The following values are all machine-learning estimates of the named functional's results, rather than calculations or measurements. Some random noise has been added.

The entry for Y (0001) on TaN (10-11) (ε-TaN structure) with a sheet density of 2.9e14 boron atoms per cm² trapped beneath the film (remark: not checked against measurements) records the ML-predicted r2SCAN relaxed separation energy per unit area as 3.1 J/m².
Turning to tin replacing boron adjacent to a boron vacancy in h-boron nitride (P6_3/mmc), the ML-predicted HSE06 association energy for neutral defects (> 0 is attractive) amounts to 6.57 eV.
Property: pairing energy (neutral pair from neutral constituents, energy cost of separating the pair); system: a vacant O site adjacent to Cr on the Be site (Va_O–Cr_Be) in wurtzite beryllia (P63mc); ML-predicted HSE06 value: 1.0 eV.
Within ML-predicted HSE06, the E_bind for neutral pair from neutral constituents (positive means attraction) for the barium–hafnium complex (Ba_{Si}–Hfᵢ) in zinc-blende SiGe (an ordered alloy) comes to 2.8 eV.
What does ML-predicted r2SCAN give for the relaxed interfacial work of separation of the interface between Ag (111) and TaN-terminated Ta$_2$N (-12-11) (ε-Fe2N type) containing 2.9 sulfur atoms per square nanometre (remark: not checked against measurements)? 0.9 J/m².
Density functional theory with ML-predicted r2SCAN puts the bulk-to-interface segregation energy for the a-Ti$_{0.8}$Si$_{0.2}$O$_2$/SiGe (001) interface with the phosphorus-on-Si substitution (remark: an idealized interface; a learned potential made the glass) at about -0.57 eV.
Next is Al$_3$Sc (111) on B-terminated HfB$_2$ (0001) (aluminium diboride type) with 1.4e15 atoms/cm² of fluorine where the two meet (remark: this method has passed no lab check, and failed one on pairs that react), where ML-predicted r2SCAN+rVV10 puts the relaxed separation energy per unit area at 2.14 J/m².
